Compound & Space group & Theory & Volume-specific absorption cross-section σ$_{abs}$/V of a small sphere in H₂O (400–700 nm) [μm²/μm³] \\
\hline
Hf$_4$Ni$_8$Sn$_2$AsS$_8$ & I4mm, tetragonal & ML-r2SCAN & 14.9 \\
AlTiP & P4/nmm, tetragonal & ML-r2SCAN & 11.8 \\
Pd$_5$Pt$_2$ & C2/c, monoclinic & ML-r2SCAN & 13.4 \\
Dy$_9$Sc$_3$Se$_{16}$ & Fmm2, orthorhombic & ML-r2SCAN & 3.97 \\
Mg$_2$Pt$_5$GaGe$_2$ & P4/mbm, tetragonal & ML-r2SCAN & 18.9 \\
Ca$_2$Ir$_2$Sn$_3$ & C2/m, monoclinic & ML-r2SCAN & 16.3 \\
SrAu$_2$Zn$_2$ & I4/mmm, tetragonal & ML-r2SCAN & 22.6 \\
BaLa8GaSi5Pd3 & C2/m & ML-r2SCAN & 17.2 \\
Ca8IrBi2 & C2/m & ML-r2SCAN & 18.7 \\
Ti$_{15}$Al$_3$Zn$_2$Ni$_2$Ir$_{16}$ & P-1, triclinic & ML-r2SCAN & 8.57 \\
Na$_7$Tl & Fm-3m, cubic & ML-r2SCAN & 44.1 \\
Ta4Ti2Al3Fe9 & Fm-3m & ML-r2SCAN & 6.77 \\
Sc$_4$Ru$_3$Ni & I4/mmm, tetragonal & ML-r2SCAN & 16.5 \\
Co$_2$RuSi & F-43m, cubic & ML-r2SCAN & 12.7 \\
Sr$_2$Ag$_3$Ta$_2$ & Cmcm, orthorhombic & ML-r2SCAN & 21.3 \\
Zr$_2$NbPd$_3$ & Cmmm, orthorhombic & ML-r2SCAN & 19.8 \\
NiPd$_2$Si$_3$ & P2$_1$/c, monoclinic & ML-r2SCAN & 13.6 \\
Po$_5$Ge$_7$ & I4mm, tetragonal & ML-r2SCAN & 8.87 \\
NiHg$_{10}$Se$_5$S$_6$ & P-62m, hexagonal & ML-r2SCAN & 8.86 \\
Ag$_9$La$_2$Ga & P4/mmm, tetragonal & ML-r2SCAN & 27.8 \\
Zn$_2$Si$_2$Ag$_3$Pd$_9$ & I-43m, cubic & ML-r2SCAN & 20.5 \\
filled skutterudite BaRu$_4$P$_{12}$ & - & ML-r2SCAN & 4.72 \\
AsRhGa & Imm2 & ML-r2SCAN & 12.8 \\
CoAu3Bi8 & R-3 & ML-r2SCAN+rVV10 & 10.7 \\